Estimates, from a fitted model

Columns: ML-estimated polycrystalline Poisson's ratio; ML-estimated hardness [GPa]
Zr0.5Y0.5O1.971: 0.27 11.7
P0.02As1.98O3: 0.24 1.47
Nd2Co2Al: 0.34 4.30
ZrAl0.048C0.912: 0.19 22.3
RbYF4: 0.30 1.56
hexagonal Ni1.8Fe1.2AlGe2 [P6/mmm]: 0.30 7.2
Hg2Ru: 0.34 1.67
NiH4C2S6: 0.27 1.80